{"compound": "interface of HgCdTe (68.75% Hg) with MgTe on a (001) CdTe substrate", "method": "ML-HSE06 + spin-orbit coupling", "remark": "this method failed a lab check", "electron barrier from the first layer into the second [eV]": 1.7}
{"compound": "interface of InAlAs (50% In) with AlSb on a (001) AlP0.375Sb0.625 substrate", "method": "ML-HSE06 + spin-orbit coupling", "remark": "this method failed a lab check", "electron barrier from the first layer into the second [eV]": 0.4}
{"compound": "In0.125Ga0.875P/GaAs0.25P0.75 on Al0.1875Ga0.8125P(001)", "method": "ML-HSE06 + spin-orbit coupling", "remark": "this method failed a lab check", "electron barrier from the first layer into the second [eV]": 0.0}
{"compound": "AlAs/In0.625Ga0.375As0.5P0.5 on GaAs(001)", "method": "ML-HSE06 + spin-orbit coupling", "remark": "this method failed a lab check", "electron barrier from the first layer into the second [eV]": -0.3}
{"compound": "interface of GaP with InPSb (37.5% Sb) on a (001) In0.625Ga0.375As substrate", "method": "ML-HSE06 + spin-orbit coupling", "remark": "this method failed a lab check", "electron barrier from the first layer into the second [eV]": 0.0}
{"compound": "interface of InAs with GaAs on a (001) InP substrate", "method": "ML-HSE06 + spin-orbit coupling", "remark": "this method failed a lab check", "electron barrier from the first layer into the second [eV]": 0.4}
{"compound": "In0.3125Al0.4375Ga0.25As/GaAs on GaAs(001)", "method": "ML-HSE06 + spin-orbit coupling", "remark": "this method failed a lab check", "electron barrier from the first layer into the second [eV]": -0.1}
{"compound": "interface of In0.125Al0.8125Ga0.0625As with InAs on a (001) InP substrate", "method": "ML-HSE06 + spin-orbit coupling", "remark": "this method failed a lab check", "electron barrier from the first layer into the second [eV]": -0.9}